Neural-network predictions for possibly hypothetical materials (not simulated directly):

ML-r²SCAN predicts that Co55Zr9Ti7B29 metallic glass (remark: a learned potential made the glass) has a mass density ρ_m of 7.5 g/cm^3.

ML-r²SCAN+rVV10 predicts that a-Si19As24Te26Se31 (remark: a learned potential made the glass) has a mass density ρ_m of 4.2 g/cm^3.

ML-r²SCAN gives Co61Fe14Ge13C12 metallic glass (remark: a learned potential made the glass) a mass density ρ_m of 8.3 g/cm^3.

ML-r²SCAN+rVV10 gives a-Si0.58Al0.24La0.18O0.751N0.693 (remark: a learned potential made the glass) a mass density ρ_m of 3.7 g/cm^3.

ML-r²SCAN+rVV10 gives amorphous Zn40Ga36In24 oxide (remark: a learned potential made the glass) a mass density ρ_m of 5.8 g/cm^3.

ML-r²SCAN+rVV10 predicts that amorphous Ni51Al49 oxide (remark: a learned potential made the glass) has a mass density ρ_m of 4.2 g/cm^3.

ML-r²SCAN predicts that a-Zr46Pb11B43 (remark: a learned potential made the glass) has a mass density ρ_m of 6.8 g/cm^3.

ML-r²SCAN+rVV10 gives a-(Al2O3)0.583(HfO2)0.217(Y2O3)0.083(ZrO2)0.117 (remark: a learned potential made the glass) a mass density ρ_m of 4.6 g/cm^3.

ML-r²SCAN+rVV10 predicts that a-(SiO2)0.612(B2O3)0.176(MgO)0.212 (remark: a learned potential made the glass) has a mass density ρ_m of 2.3 g/cm^3.

ML-r²SCAN+rVV10 predicts that a-(SiO2)0.375(SnO2)0.295(Ta2O5)0.136(ZnO)0.193 (remark: a learned potential made the glass) has a mass density ρ_m of 5.3 g/cm^3.

ML-r²SCAN+rVV10 predicts that a-Si0.82Nb0.18O0.796N0.863 (remark: a learned potential made the glass) has a mass density ρ_m of 3.3 g/cm^3.

ML-r²SCAN+rVV10 predicts that a-(SnO2)0.599(Ga2O3)0.13(ZrO2)0.271 (remark: a learned potential made the glass) has a mass density ρ_m of 6.0 g/cm^3.

ML-r²SCAN+rVV10 predicts that amorphous Al82Sr10B8 oxide (remark: a learned potential made the glass) has a mass density ρ_m of 3.2 g/cm^3.

ML-r²SCAN+rVV10 gives a-(WO3)0.337(ZnO)0.315(MgO)0.261(In2O3)0.087 (remark: a learned potential made the glass) a mass density ρ_m of 5.9 g/cm^3.

ML-r²SCAN+rVV10 gives a-(Ta2O5)0.529(SiO2)0.319(Y2O3)0.151 (remark: a learned potential made the glass) a mass density ρ_m of 6.4 g/cm^3.

ML-r²SCAN+rVV10 gives a-(SnO2)0.64(Al2O3)0.124(SiO2)0.157(ZnO)0.079 (remark: a learned potential made the glass) a mass density ρ_m of 5.3 g/cm^3.

ML-r²SCAN+rVV10 predicts that a-Ge40Te15Se45 (remark: a learned potential made the glass) has a mass density ρ_m of 4.7 g/cm^3.

ML-r²SCAN predicts that Co65Zr21Si4B10 metallic glass (remark: a learned potential made the glass) has a mass density ρ_m of 7.8 g/cm^3.

ML-r²SCAN+rVV10 predicts that a-Ge2Sb22Te76 (remark: a learned potential made the glass) has a mass density ρ_m of 5.8 g/cm^3.

ML-r²SCAN+rVV10 predicts that amorphous Sn73Si14W13 oxide (remark: a learned potential made the glass) has a mass density ρ_m of 6.0 g/cm^3.

ML-r²SCAN+rVV10 gives a-Ge10Te90 (at.%) (remark: a learned potential made the glass) a mass density ρ_m of 5.6 g/cm^3.

ML-r²SCAN+rVV10 gives a-(P2O5)0.369(TiO2)0.354(Bi2O3)0.169(HfO2)0.108 (remark: a learned potential made the glass) a mass density ρ_m of 4.7 g/cm^3.

ML-r²SCAN+rVV10 predicts that a-In9Te91 (remark: a learned potential made the glass) has a mass density ρ_m of 5.8 g/cm^3.

ML-r²SCAN+rVV10 predicts that amorphous In65Si20W15 oxide (remark: a learned potential made the glass) has a mass density ρ_m of 6.0 g/cm^3.